Formula & Space group & Theory & Remark & ω$_{max}$(Γ) [cm-1] \\
\hline
Ra$_{2}$NdPaO$_{6}$ & P2$_{1}$ & ML-PBE0 & without LO-TO splitting & 710 \\
NaNbO$_{6}$ & Cc & ML-r2SCAN & without LO-TO splitting & 1115 \\
Na2Ta4S11 & R-3c & ML-r2SCAN & without LO-TO splitting & 429 \\
Sr4Ta2O9 & P-3c1 & ML-r2SCAN & without LO-TO splitting & 766 \\